Surrogate-model predictions

compound, symmetry, case, functional, result
4H-SiC, P63mc, interstitial Cu next to interstitial N, ML-estimated DFT-HSE06, binding energy (positive if they attract) (between neutral defects) 2.46 eV
monoclinic HfO2, P21/c, Ti on Hf's site next to interstitial Na, ML-estimated DFT-HSE06, binding energy (positive if they attract) (Ti_Hf(-1) + Na_i(+1) → Ti_Hf–Na_i(0)) 0.75 eV
Al2O3, R-3c, "Br migration by the vacancy mechanism, corundum, on O's site, paired with a vacancy of O, charge +3", ML-DFT-r2SCAN, migration barrier 2.48 eV